# Neural-network predictions for known or invented materials (not calculations)

triclinic AgFeP2O7 [P-1, #2] / ML-r2SCAN+U and HSE06 / optical permittivity ε_opt 3.35
KTl2TaSe4 [Ama2] / ML-HSE / optical permittivity ε_opt 5.62
orthorhombic NaAsF6·H2O [Imma, #74] / ML-HSE / optical permittivity ε_opt 1.86
monoclinic Zn4Cd5Se8O [Cm, #8] / ML-r²SCAN / electronic dielectric permittivity εel (r2SCAN meta-GGA) 6.53
tetragonal ordered AgIn0.5Ga0.5Te2 [I-4, #82] / ML-r2SCAN and r2SCAN+rVV10 / optical permittivity ε_opt 9.9
hexagonal Eu3WO6(BO3) [P63, #173] / ML-HSE06, on the structure from r2SCAN / HSE06 electronic dielectric constant 4.04
monoclinic ordered Hf0.5625Ti0.125Zr0.3125O2 [P2, #3] / ML-r²SCAN / optical permittivity ε_opt 4.88
double perovskite Sr2NdSbO6 / ML-HSE / optical permittivity ε_opt 3.63
monoclinic GeV2PSe10 [Pc, #7] / ML-HSEsol / optical permittivity ε_opt 7.09
triclinic TlScCuAs2S5 [P-1, #2] / ML-r2SCANh / optical permittivity ε_opt 7.18
monoclinic CsCaSiO3(OH) [P21, #4] / ML-r2SCANh / optical permittivity ε_opt 2.60
monoclinic Ba2Li2HfZnF12 [P21/c, #14] / ML-HSE / optical permittivity ε_opt 2.19
NaSiB3 [R-3m] / ML-HSE / optical permittivity ε_opt 6.55
Mg2MnCd3Se4S2 [I-42d] / ML-HSE / optical permittivity ε_opt 5.03
monoclinic SrFeV4O12 [C2, #5] / ML-r2SCAN+U and HSE06 / optical permittivity ε_opt 3.93
rhombohedral Ba3Y4O9 [R-3m, #166] / ML-r²SCAN / electronic dielectric permittivity εel (r2SCAN meta-GGA) 3.95
monoclinic niobium(V) oxide [C2, #5] / ML-r2SCANh / optical permittivity ε_opt 5.39
triclinic Ba7MgW8O32 [P1, #1] / ML-B3LYP / optical permittivity ε_opt 3.01
Sr2Bi2O5 [P21/c] / ML-HSE06, on the structure from r2SCAN+rVV10 / HSE06 electronic dielectric constant 4.53
orthorhombic CeFeO3 [Amm2, #38] / ML-HSE / optical permittivity ε_opt 5.84
Fr3BeH5 [I4/mcm] / ML-HSE / optical permittivity ε_opt 3.13
triclinic SrRu2Te5 [P-1, #2] / ML-r²SCAN / optical permittivity ε_opt 16.8
hexagonal ScAl3C3 [P63/mmc, #194] / ML-r²SCAN / optical permittivity ε_opt 10.3
V4Cu3Te12Au9Se4 [P-1] / ML-r²SCAN / optical permittivity ε_opt 14.1
trigonal Tl6TeS2 [P31m, #157] / ML-r²SCAN / electronic dielectric permittivity εel (r2SCAN meta-GGA) 12.6
monoclinic Ag2ScRuO5 [P21/c, #14] / ML-PBEsol+U / optical permittivity ε_opt 10.6
orthorhombic SrCaSi5C10 [Pnma, #62] / ML-r²SCAN / optical permittivity ε_opt 7.17
orthorhombic Sr3P3O10Cl [Pnma, #62] / ML-r²SCAN / optical permittivity ε_opt 2.63
rhombohedral Ca3Ga2(SeO3)6 [R-3c, #167] / ML-r2SCAN+U and HSE06 / optical permittivity ε_opt 3.19
Mg2V3Si6Ni2O22 [Imm2] / ML-HSE / optical permittivity ε_opt 3.22
orthorhombic Ba3ThTe7 [Imm2, #44] / ML-r2SCAN and r2SCAN+rVV10 / optical permittivity ε_opt 7.95
Sc2CrCuCl4O2 [P2] / ML-HSE / optical permittivity ε_opt 3.96